Cu$_3$H$_8$ (P2$_1$/c)
functional: ML-r2SCAN and HSE06
ion-clamped dielectric constant: 5.07

Y$_4$CoGe (I$\bar{4}$2m)
functional: ML-DFT-r2SCAN
enthalpy of formation: -0.36 eV per atom

Ge$_{0.53125}$Si$_{0.46875}$/Ge$_{0.25}$Si$_{0.75}$ heterostructure, (001) orientation, at the in-plane lattice constant of Ge
functional: ML-HSE06 + SOC
remark: this method failed a lab check
valence-band edge of the first layer above that of the second layer: 0.13 eV

Sc$_2$Ti (P$\bar{3}$1m), Sc$_{i}$ diffusion, path: the easiest
functional: ML-r2SCAN on a learned potential's paths
diffusion energy barrier: 0.28 eV

Ni$_4$Nb$_2$O$_9$ (P$\bar{3}$c1)
functional: ML-r2SCAN+U
hole eff. mass: 6.3 m₀

CaCe$_3$N$_4$ (P6$_3$/mmc), neutral Va$_{N}$, N-rich conditions
functional: ML-DFT-r2SCAN
formation enthalpy: 3.15 eV

Sr$_5$Ge$_3$/ZnO(0001) Schottky junction
functional: ML-r2SCAN with HSE06 band edges
remark: this method failed a lab check
n-type barrier height: -0.59 eV

Ca3B7O13F (R3c)
functional: ML-DFT-r2SCAN
hole eff. mass: 13.3 m₀